Machine-learning estimates for materials that may not exist (not first-principles results).

ML-r2SCAN run on Al6Y4Te3Se7S5 in C2/m finished: maximum ωLO(Γ) = 512 cm^-1
ML-r2SCAN run on Al13B13C2N2 in Amm2 finished: resistivity–mean free path product along the best axis = 16.9 ×10⁻¹⁶ Ω m²
ML-r²SCAN+rVV10 run on strontium calcium selenide Sr3CaSe4 in Cmmm finished: hole effective mass along [001] = 0.76 m₀
ML-r2SCAN run on Y-Cu-Zn compound Y6CuZn5 in Cmmm finished: transverse elastic wave velocity vt = 2.57 km s⁻¹
ML-r2SCAN run on Sr3P4Pt24O2 in C2/m finished: ε2^inter(0.75 eV) = 54
ML-r2SCAN run on Bi2Ag9Ni9Cu2Sb2 in P-4m2 finished: ε2^inter(5 eV) = 6.64
ML-r2SCAN run on gadolinium vanadium germanide GdVGe in Pnma finished: largest principal plasma frequency = 2.07 eV
ML-r2SCAN run on Ga2NbMo in R-3m finished: longitudinal wave velocity = 5.36 km s⁻¹